Estimates from a network trained on simulations.

[an ML model of a dielectric-dependent hybrid + SOC] junction between β-Al1.25In0.25Ga0.5O3 and β-Al0.5In0.25Ga1.25O3, pseudomorphic on β-Al1.5Ga0.5O3(−201) (remark: this method failed a lab check): electron barrier from the first layer into the second = -0.51 eV
[an ML model of a dielectric-dependent hybrid + SOC] junction between β-Al0.75In0.5Ga0.75O3 and β-Al1.25In0.5Ga0.25O3, pseudomorphic on β-AlIn0.5Ga0.5O3(010) (remark: this method failed a lab check): electron barrier from the first layer into the second = 0.43 eV
[ML-r2SCAN+rVV10] monoclinic RbLaSnO3 (P21/m, no. 11): electron effective mass = 0.86 electron masses
[ML-r2SCAN] tetragonal Ba4GeSe2 (I-42d, no. 122): bulk modulus = 29.8 GPa
[ML-r2SCAN with HSE06 band edges] LaSn3/Ge (110) interface (remark: this method failed a lab check): electron barrier = 0.62 eV
[ML-r2SCAN] orthorhombic Nb4GeTm4 (Immm, no. 71): formation energy = -0.18 eV per atom
[ML-r2SCAN+rVV10] Cd (0001) coating on YF3 (001) (remark: this method failed a lab check): work of separation = 0.45 J/m²
[ML-r2SCAN+rVV10] a-Al23.5Ti13.8O62.8 (remark: a learned potential made the glass): density = 3.50 g/cm³
[ML-r2SCAN+rVV10] rhombohedral In4Bi3(31-42) surface (R-3, no. 148): work function = 4.12 eV
[an ML model of a learned potential] a-GeSiSeS (atomic ratio Ge:Si:Se:S = 16:19:41:24): density = 3.09 g/cm³
[ML-r2SCAN] CaNiIn5 (P4/mmm): bulk modulus = 58 GPa
[ML-r2SCAN] cubic ordered Cd0.75Mg0.25Se (P-43m, no. 215): mean lattice thermal conductivity with one isotope of each element at 300 K by the Boltzmann equation in r2SCAN = 5.4 W/(m K)
[ML-r2SCAN+D3] a-AsTeSe (atomic ratio As:Te:Se = 28:32:40) (remark: a learned potential made the glass): formation energy = 0.04 eV/atom
[ML-QSGW] rhombohedral Mg12BeS13 (R3, no. 146): predicted band gap = 6.15 eV
[ML-r2SCAN+rVV10 with HSE06 band edges] Rb2Te3 (Pnma), P on Te's site, in the growth that favours it most (remark: further charges may be stable): formation energy with Fermi level in mid gap = 0.87 eV
[ML-r2SCAN+rVV10] a-Zr27.9La4.1Sc2.4O65.6 (remark: a learned potential made the glass): Young's modulus = 130 GPa
[ML-r2SCAN] monoclinic NiZn(NH2)2F2 (P21, no. 4): electronic permittivity by r2SCAN = 2.86
[ML-r2SCAN+rVV10] BaCaHg4Se6 (Pc): formation energy = -0.90 eV per atom
[ML-r2SCAN with hybrid band edges] a-HoO1.09N0.27–GaN interface (remark: a learned potential made the glass; this method failed a lab check; 4f levels left out): electron barrier = 1.01 eV
[ML-r2SCAN] orthorhombic Nb3BiTe4O18(001) surface (Pmm2, no. 25): ionization energy = 6.48 eV
[ML-HSE06] triclinic VCrAg2F11 (P-1, no. 2): predicted band gap = 1.19 eV
[ML-r2SCAN] hexagonal YZr7ScTa2C7 (P-6m2, no. 187): bulk modulus = 153 GPa
[ML-r2SCAN] Li in Ag at 700 K: free energy of segregation to grain boundaries = -0.09 eV
[ML-r2SCAN with HSE06 band edges] Ta2Ni/β-Ga2O3 (001) interface (remark: this method failed a lab check): electron barrier = -0.05 eV
[ML-r2SCAN+rVV10 with HSE06 band edges] Bi (0001) coating on MgGa2O4 (001): electron barrier = 1.64 eV
[ML-r2SCAN+rVV10 with HSE06 band edges] tetragonal Ra3Ge2Si2Se (I4cm, no. 108), Se-on-Ra antisite (SeRa) (remark: further charges may be stable): transition level above valence band (0/-1) = 0.74 eV
[ML-r2SCAN+rVV10] bilayer TiTe (remark: this method failed a lab check): work of separation = 0.397 J/m²
[ML-r2SCAN] Ge4MnO5 (C2/m): formation energy = -1.32 eV per atom
[ML-r2SCAN] Ra5Hg4Sb2 (Pmm2): formation energy = -0.74 eV per atom
[ML-r2SCAN] trigonal ScAl2N3 (P-3m1, no. 164), neutral N-site vacancy (VN), nitrogen chemical potential at its upper limit: formation energy = 4.18 eV
[ML-r2SCANh] monoclinic Cd2Sn3O8 (C2/m, no. 12) (remark: without LO-TO splitting): highest zone-center phonon = 662 cm⁻¹
[ML-HSE06] monoclinic CaSO4 (calcium sulfate) (P21/c, no. 14), S self-interstitial (S_i) (remark: further charges may be stable): transition level above valence band (0/-1) = 4.78 eV